Task: estimate the ML-r2SCAN+U result for Na4USe4O16 (P1) (remark: without LO-TO splitting).
Answer: highest Γ-point phonon frequency 956 cm-1

Task: estimate the ML-r²SCAN result for SrGa2O4 (R3m, #160) (remark: without LO-TO splitting).
Answer: highest Γ-point phonon frequency 801 cm-1

Q: What does ML-r²SCAN give for Ba2CdSeO6 (Fm-3m, #225) (remark: without LO-TO splitting)?
A: The highest Γ-point phonon frequency is 698 cm-1.

Q: What does ML-r2SCAN+rVV10 give for AgGaSnS4 (I-4, #82) (remark: without LO-TO splitting)?
A: The highest Γ-point phonon frequency is 369 cm-1.

Q: What does ML-r²SCAN give for La2Al2Cu2SiAg2 (Cmme) (remark: without LO-TO splitting)?
A: The highest Γ-point phonon frequency is 322 cm-1.

Task: estimate the ML-r²SCAN result for K3PtO2(CN)4 (P-1) (remark: without LO-TO splitting).
Answer: highest Γ-point phonon frequency 2259 cm-1

Q: What does ML-r²SCAN give for C12H12N4O2S (R3m, #160) (remark: without LO-TO splitting)?
A: The highest Γ-point phonon frequency is 3318 cm-1.

Q: What does ML-r2SCAN+U give for In2Fe4O9 (Pbam, #55) (remark: without LO-TO splitting)?
A: The highest Γ-point phonon frequency is 773 cm-1.

Q: What does ML-r2SCAN+U give for BaTlCo3BiF12 (F-43m) (remark: without LO-TO splitting)?
A: The highest Γ-point phonon frequency is 489 cm-1.

Q: What does ML-r²SCAN give for Zr2Se5 (Pbcn, #60) (remark: without LO-TO splitting)?
A: The highest Γ-point phonon frequency is 273 cm-1.

Q: What does ML-r2SCAN+rVV10 give for Rb3CeAc2S6 (C2/m) (remark: without LO-TO splitting)?
A: The highest Γ-point phonon frequency is 250 cm-1.

Task: estimate the ML-r²SCAN result for Li2GeS3 (Cc, #9) (remark: without LO-TO splitting).
Answer: highest Γ-point phonon frequency 449 cm-1

Q: What does ML-r2SCAN+U give for Ba3Bi2MoH9 (P-3m1) (remark: without LO-TO splitting)?
A: The highest Γ-point phonon frequency is 1784 cm-1.

Q: What does ML-r²SCAN give for AgNb3S6 (P6_3/mcm, #193) (remark: without LO-TO splitting)?
A: The highest Γ-point phonon frequency is 399 cm-1.

Task: estimate the ML-r²SCAN result for ThTe2Pd3PtS4 (P-1, #2) (remark: without LO-TO splitting).
Answer: highest Γ-point phonon frequency 373 cm-1

Q: What does ML-r²SCAN give for BaHg3Ti4O12 (R-3m) (remark: without LO-TO splitting)?
A: The highest Γ-point phonon frequency is 767 cm-1.